{"compound": "largely disordered ZrTa on an a-Al2O3 substrate, with 2 interfacial O atoms per nm²", "method": "ML-DFT-r2SCAN", "remark": "a learned potential made the glass", "rigid work of separation [J/m2]": 3.47}
{"compound": "Hf3Cu on an a-ZrO2 substrate, with 4.5 interfacial O atoms per nm²", "method": "ML-DFT-r2SCAN", "remark": "a learned potential made the glass", "rigid work of separation [J/m2]": 4.07}
{"compound": "PtMgNi4", "space_group": "F-43m, cubic", "system": "Pt_Mg–Mg_Pt double antisite, charge: 0", "method": "ML-DFT-r2SCAN", "antisite pair formation energy (nearby sites) [eV]": 1.03}
{"compound": "Si17H13FO4Te", "space_group": "P-1, triclinic", "method": "ML-DFT-HSE06", "predicted bandgap energy [eV]": 2.67}
{"compound": "Cu3SiO5", "space_group": "Pc, monoclinic", "method": "ML-DFT-r2SCAN", "static k value": 9.4}
{"compound": "TaZnRuSn", "space_group": "F-43m, cubic", "method": "ML-DFT-r2SCAN", "modulus of rigidity [GPa]": 25.0}
{"compound": "Y0.59Ge0.41O1.53N0.12 glass", "method": "ML-DFT-HSE06", "remark": "a learned potential made the glass", "predicted electronic band gap taking tail states into account [eV]": 4.43}
{"compound": "B0.53Al0.47O1.29N0.14 glass", "method": "ML-DFT-r2SCAN", "remark": "a learned potential made the glass", "zero-frequency dielectric constant": 6.02}
{"compound": "Tl(0001)–Sn-terminated CaSnO3(010) (orthorhombic perovskite type) interface", "method": "ML-r²SCAN+rVV10", "remark": "this method failed a lab check", "work of separation (WoS) [J/m2]": 0.93}
{"compound": "Ca2CrRuO6", "space_group": "C2/m, monoclinic", "method": "ML-r²SCAN+U", "remark": "without LO-TO splitting", "highest Γ-point phonon frequency [1/cm]": 767}
{"compound": "K13SbH4Br18", "space_group": "I4122, tetragonal", "method": "ML-r²SCAN+rVV10", "effective mass of a hole (m*h) [m0]": 12.5}
{"compound": "YLuO3/CaSnO3 heterostructure, strained to BaSnO3 (001)", "method": "an ML model of a dielectric-dependent hybrid + SOC", "remark": "this method failed a lab check", "ΔEv (first layer relative to the second layer) [eV]": 1.09}
{"compound": "P-3m1 MgBr2(0001) on Fm-3m Cu(111)", "method": "ML-r²SCAN+rVV10", "remark": "this method failed a lab check", "work of interfacial separation [J/m2]": 0.42}
{"compound": "RuZn3/AlN(0001) Schottky junction", "method": "ML-DFT-r2SCAN", "interface energy per unit area [J/m2]": 1.77}
{"compound": "Sn3SiSe5", "space_group": "P31m, trigonal", "method": "ML-r²SCAN+rVV10", "enthalpy of formation [eV atom⁻¹]": -0.39}
{"compound": "amorphous Ti60Si40 oxide", "method": "ML-DFT-r2SCAN", "remark": "a learned potential made the glass", "zero-frequency dielectric constant": 12.0}
{"compound": "amorphous P83Zr17 oxynitride with 33% N", "method": "ML-r²SCAN with HSE06's shift", "remark": "a learned potential made the glass; this method failed a lab check", "predicted Tauc band gap [eV]": 4.20}
{"compound": "In6CrGe2S14", "space_group": "P1, triclinic", "method": "ML-DFT-r2SCAN", "effective mass of a hole (m*h) [m0]": 11.4}
{"compound": "CaMnO(BO3)", "space_group": "Pnma, orthorhombic", "system": "Mn_Ca–Ca_Mn double antisite, charge: 0", "method": "ML-r²SCAN+U", "antisite pair formation energy (nearby sites) [eV]": 2.37}
{"compound": "Cu3ZnO4", "space_group": "Pm, monoclinic", "system": "F-on-Zn substitution", "method": "ML-DFT-HSE06", "remark": "further charges may be stable", "(0/+) charge transition level above the VBM [eV]": 0.42}
{"compound": "YRhIn4", "space_group": "P-6", "method": "ML-DFT-r2SCAN", "bulk elastic modulus [GPa]": 83}
{"compound": "SrCo3P2O11", "space_group": "P21, monoclinic", "method": "ML-HSE06, on the structure from r²SCAN+U", "high-frequency dielectric constant": 4.24}
{"compound": "La3Ta2Fe2Ru3Rh", "space_group": "I4/mmm, tetragonal", "method": "ML-DFT-r2SCAN", "bulk elastic modulus [GPa]": 112}
{"compound": "Pt3Zn/4H-SiC(000-1) Schottky junction", "method": "ML-r²SCAN with HSE06 band edges", "remark": "this method failed a lab check", "electron barrier height [eV]": 1.04}